* monoclinic BGSe(010) slab [Pc]: ML-DFT-r2SCAN surface energy per unit area 0.42 J m-2
* Ge2Pb2Te3 [C2/c], (201) surface: ML-r2SCAN+rVV10 surface energy per unit area 0.34 J m-2